Estimates for ideal, clean interfaces

Crystal	Theory	Remark	Ideal work of separation [J/m²]
KNbO$_{3}$(100) covered by Ti$_{3}$AlN(110)	surrogate r2SCAN+rVV10	this method failed a lab check: work of separation	1
Fm-3m NiSi2(110) on Fm-3m Au(111)	surrogate r2SCAN+rVV10	-	2.2
NbGe$_{2}$(10-10) covered by SrNb$_{4}$O$_{6}$(001)	surrogate r2SCAN+rVV10	-	1.6
P6222 NbSi2(10-10) on Pnma Ru2Si(001)	surrogate r2SCAN+rVV10	-	4.8
LaN(100) covered by Hf$_{5}$Ge$_{3}$(10-10)	surrogate r2SCAN+rVV10	this method failed a lab check: work of separation	2.7
Pm-3m ThTe(110) on Fm-3m Mg2Si(110)	surrogate r2SCAN+rVV10	this method failed a lab check: work of separation	1.1
I4/m Hf5Te4(100) on R-3m CaCN2(01-12)	surrogate r2SCAN+rVV10	this method failed a lab check: work of separation	0.7
tetragonal GeO$_{2}$(110) covered by IrSi(101)	surrogate r2SCAN+rVV10	this method failed a lab check: work of separation	1.2
Al(001)/Sn-terminated Zr$_{2}$SnC(0001)	surrogate r2SCAN+rVV10	this method has passed no lab check, and failed one on pairs that react	2
HfSi(210) covered by Pb(100)	surrogate r2SCAN+rVV10	-	1.3
AlAs(110) covered by Ru$_{5}$Si$_{3}$(110)	surrogate r2SCAN+rVV10	this method failed a lab check: work of separation	2.8
Fm-3m LaSb(100) on P21/c TaON(100)	surrogate r2SCAN+rVV10	this method failed a lab check: work of separation	1